Learned estimates of DFT results for real and hypothetical materials (not calculations)

sodium hexafluoroantimonate(V) (space group Fm-3m), (100) face by ML-r2SCAN => mean in-plane tensile surface stress 0.17 N/m